Surrogate-model predictions

estimated r2SCAN+rVV10 gives orthorhombic GeSe (100) deposited on rhombohedral NaInS2 (10-14) a work of separation of 0.34 J/m².
estimated r2SCAN+rVV10 predicts that cubic SiGe (110) deposited on orthorhombic CaZrO3 (001) has a work of separation of 1.79 J/m².